Learned estimates of DFT results for known or invented materials

C13H17BrClNO2 (P21) by ML-r2SCAN+rVV10 => mean electron mass 6.8 electron masses